None of the values below was calculated or measured; each is a machine-learned estimate of what the named method would yield. Some random noise has been added.

What does estimated HSE06 give for the sequential binding energy (energy with which the preformed neutral cluster holds one further neutral interstitial) of vanadium at an interstitial site trapped by a cluster of three Zn substituted next to a vacancy in germanium? 1.80 eV.
In this work, the binding energy (drop in energy from two distant neutral defects to one neutral pair) for one Mn atom in an interstitial position adjacent to one C atom in an interstitial position in SiGe (F-43m) at the estimated HSE06 level is 2.0 eV.
For the Ru-on-Si substitution with the Ru-on-Si substitution as its nearest neighbour in SiGe (remark: all defects neutral), the binding energy at the estimated HSE06 level of theory is about 0.44 eV.
We report the estimated HSE06 trapping energy (energy released when the neutral cluster binds one more neutral interstitial) for one O atom in an interstitial position added to a vacant site bordered by three Mg in substitutional positions in germanium as 4.3 eV.
Next is the Pt_i defect with a single Ta interstitial as its nearest neighbour in silicon, where estimated HSE06 puts the pair binding strength (energy by which the neutral pair lies below its separate neutral constituents) at about 1.02 eV.
With exchange and correlation described by estimated HSE06, the binding energy (separated minus paired, all defects neutral) for a single Se atom replacing Ge directly beside substitutional Zr on the Si site in SiGe, ordered as zinc blende (the real alloy is random) is about 1.5 eV.
For reference, the estimated HSE06 pairwise binding energy for a single Sc atom replacing Ge and an extra Co atom between lattice sites in adjacent positions in the SiGe lattice (remark: all defects neutral) is 1.95 eV.
With estimated HSE06, the association energy (energy released on pairing, with all species neutral) for one Zn atom in place of a host Si atom as a nearest neighbour of one Fe atom in an interstitial position in silicon is 1.8 eV.
Question: For the nearest-neighbour pair of interstitial Mo and N at a site normally held by Si in Si, what is the neutral-state binding energy in estimated HSE06? Answer: 1.8 eV.
Estimated neutral-pair binding energy for a pair of adjacent defects in Ge (Fd-3m) comprising interstitial Pt and substitutional Fe on the Ge site (estimated HSE06): about 1.54 eV.
In the estimated HSE06 description of substitutional H on the Si site next to Re on the Si sublattice in Si (remark: all defects neutral), the pairwise binding energy is about 2.3 eV.
Our estimated HSE06 estimate of the total binding energy for a vacancy whose nearest neighbours include two In and two Al in Ge (remark: all defects neutral) is 3.32 eV.
In the case of a single Cr interstitial paired with a substitutional Nb atom at nearest-neighbour distance in silicon, the pair binding energy (neutral charge states, negative if unbound) from estimated HSE06 is 1.7 eV.
Using estimated HSE06, we find that the overall binding energy for a dopant-vacancy complex of composition BP2V in silicon (remark: all defects neutral) is 4.1 eV.
The estimated HSE06 number for the defect-pair binding energy of Zr at an interstitial site next to one La atom in place of a host Si atom in SiGe (remark: all defects neutral) is 2.0 eV.
For the pairing energy (isolated neutral defects minus neutral pair, positive if bound) of the Mg_Ge substitutional defect adjacent to interstitial Ta in SiGe, ordered as zinc blende (the real alloy is random), estimated HSE06 yields about 1.6 eV.
As for Si containing a single Mo interstitial attached to the vacancy-centred P2V cluster (remark: all defects neutral), the stepwise interstitial binding energy with estimated HSE06 comes out at 3.03 eV.
The short answer is that the estimated HSE06 pair dissociation energy (energy needed to split the neutral pair into isolated neutral defects) for substitutional Sc on the Si site adjacent to interstitial Zr in Si is 2.4 eV.
